Values estimated by a neural network for known or invented materials (not simulated directly):

1. graphite/monolayer BiOI: ML-r2SCAN+rVV10 work of adhesion W_adh for rigid separation 0.26 J/m2
2. monolayer InSe on TiSe2: ML-r2SCAN+rVV10 work of adhesion W_adh for rigid separation 0.24 J/m2
3. monolayer TiS3 on Mo(111): ML-r2SCAN+rVV10 work of adhesion W_adh for rigid separation 5.39 J/m2
4. monolayer PdSe2 on Ag(100): ML-r2SCAN+rVV10 work of adhesion W_adh for rigid separation 1.00 J/m2
5. monolayer PtTe2 on Pb(110): ML-r2SCAN+rVV10 work of adhesion W_adh for rigid separation 0.55 J/m2
6. monolayer HfSe2 on Ir(111): ML-r2SCAN+rVV10 work of adhesion W_adh for rigid separation 1.15 J/m2
7. Sn (101)/monolayer WSi2N4: ML-r2SCAN+rVV10 work of adhesion W_adh for rigid separation 0.29 J/m2
8. Ca2N/monolayer PbI2: ML-r2SCAN+rVV10 work of adhesion W_adh for rigid separation 2.64 J/m2
9. V (110)/monolayer antimonene: ML-r2SCAN+rVV10 work of adhesion W_adh for rigid separation 1.89 J/m2
10. Os (0001)/monolayer SnS2: ML-r2SCAN+rVV10 work of adhesion W_adh for rigid separation 5.95 J/m2
11. Td-WTe2/monolayer SnS2: ML-r2SCAN+rVV10 work of adhesion W_adh for rigid separation 0.24 J/m2
12. graphite/monolayer PbI2: ML-r2SCAN+rVV10 work of adhesion W_adh for rigid separation 0.21 J/m2